Estimates, from a fitted model

For each compound: ML-estimated band gap [eV]; ML-estimated thermal conductivity [W/(m K)]
Fe$_{0.136}$Co$_{0.034}$ZrSe$_2$ = 0.51 1.87
NdTl$_5$Ga$_4$Ge$_2$S$_{14}$ = 2.6 0.53
HoAs$_{0.2}$Se$_{0.8}$S = 1.6 0.91
NaGa6Se8 = 2.4 2.03
SrAg$_8$Se$_5$ = 0.67 0.260
Sr0.6Ba2.4Se3ClO8 = 4.6 1.28
Dy$_2$CdAgAsO$_6$ = 3.1 1.27
CaCd$_{1.6}$Zn$_{0.4}$Sb$_2$ = 0.45 1.46
ZrO$_5$ = 3.6 3.43
Bi$_2$Cd$_{2.25}$Cl$_8$Hg$_{0.75}$S$_2$ = 3.1 0.460
NbSIBr3 = 1.6 0.78
PdS1.4Se0.6 = 0.76 15.5
orthorhombic RbSc$_2$Ag$_3$Te$_5$ [Cmcm, no. 63] = 0.8 0.62
Sr$_2$AlTa$_{0.96}$Nb$_{0.04}$O$_6$ = 4.5 4.45
Sr$_2$Ca(BO$_3$)$_2$ = 6.6 2.60
Mg$_6$Zn$_3$CuSe$_{10}$ = 2.6 2.67
V$_2$Pd$_3$Se$_8$ = 1.0 2.27
In1.65Cu0.09Se2.91 = 1.4 1.47
Y$_{0.8}$La$_{3.2}$GaSbS$_9$ = 2.1 0.76
Ba$_{0.95}$Sr$_{0.05}$YSi$_4$N$_7$ = 4.9 5.4
SrAg0.3Cu1.7GeSe4 = 1.8 0.61
BiSeCl = 1.5 0.98
Cu$_2$CdSnS$_2$Se$_2$ = 1.2 2.35
BaAl$_2$S$_4$ = 5.0 1.95
CaAlSnH = 0.55 4.03
Dy$_2$Mo$_3$O$_{12}$ = 3.5 2.58
BaLiScS$_3$ = 2.8 1.64
RePBr4 = 2.5 1.51
RuSbS = 1.0 10.4
MgAsS$_3$ = 2.7 2.17
Rb$_2$SeBr$_{3.32}$Cl$_{2.68}$ = 2.2 0.55
CsNbS5Si = 2.0 0.87